| Formula | Functional | Remark | Hole barrier from the first layer into the second [eV] |
|---|---|---|---|
| PbZr0.25Ti0.75O3/BiInO3 heterojunction (substrate: LaScO3(001)) | an ML model of a dielectric-dependent hybrid with spin–orbit coupling | this method failed a lab check | 0.2 |
| SrHf0.75Ti0.25O3/BaTiO3 on SrZrO3(001) | an ML model of a dielectric-dependent hybrid with spin–orbit coupling | this method failed a lab check | -0.7 |
| PbHfO3/LaGaO3 on KTaO3(001) | an ML model of a dielectric-dependent hybrid with spin–orbit coupling | this method failed a lab check | 0.8 |
| KTa0.5Nb0.5O3/SrHfO3 on KNbO3(001) | an ML model of a dielectric-dependent hybrid with spin–orbit coupling | this method failed a lab check | 0.3 |
| Ba0.5Sr0.5TiO3/BiScO3 heterojunction (substrate: LaScO3(001)) | an ML model of a dielectric-dependent hybrid with spin–orbit coupling | this method failed a lab check | -0.4 |
| LaScO3/KTaO3 heterojunction (substrate: PbHfO3(001)) | an ML model of a dielectric-dependent hybrid with spin–orbit coupling | this method failed a lab check | -0.1 |
| KTaO3/LaAl0.5Ga0.5O3 heterojunction (substrate: Ba0.5Ca0.5SnO3(001)) | an ML model of a dielectric-dependent hybrid with spin–orbit coupling | this method failed a lab check | -0.1 |
| YInO3/LaScO3 heterojunction (substrate: PbHfO3(001)) | an ML model of a dielectric-dependent hybrid with spin–orbit coupling | this method failed a lab check | 0.1 |
| KTa0.75Nb0.25O3/PbSnO3 heterojunction (substrate: SrHfO3(001)) | an ML model of a dielectric-dependent hybrid with spin–orbit coupling | this method failed a lab check | -0.3 |
| AgNbO3/LaScO3 heterojunction (substrate: Ba0.5Sr0.5TiO3(001)) | an ML model of a dielectric-dependent hybrid with spin–orbit coupling | this method failed a lab check | 0.8 |
| LaAl0.5Sc0.5O3/K0.5Na0.5TaO3 heterojunction (substrate: BaHf0.25Ti0.75O3(001)) | an ML model of a dielectric-dependent hybrid with spin–orbit coupling | this method failed a lab check | 0.0 |
| β-Al1.25In0.5Ga0.25O3/β-Al0.75In0.25GaO3 heterojunction (substrate: β-Al0.5Ga1.5O3(−201)) | an ML model of a dielectric-dependent hybrid with spin–orbit coupling | this method failed a lab check | 0.1 |
| BaSn0.75Ti0.25O3/LaAl0.5Sc0.5O3 heterojunction (substrate: BaZrO3(001)) | an ML model of a dielectric-dependent hybrid with spin–orbit coupling | this method failed a lab check | -0.2 |
| LaGa0.75Sc0.25O3/NaNb0.5Sb0.5O3 heterojunction (substrate: NdScO3(001)) | an ML model of a dielectric-dependent hybrid with spin–orbit coupling | this method failed a lab check | 0.2 |
| KNbO3/BiLuO3 on SrZr0.5Ti0.5O3(001) | an ML model of a dielectric-dependent hybrid with spin–orbit coupling | this method failed a lab check | -0.9 |
| LaLuO3/PbSnO3 on La0.5Bi0.5ScO3(001) | an ML model of a dielectric-dependent hybrid with spin–orbit coupling | this method failed a lab check | -0.1 |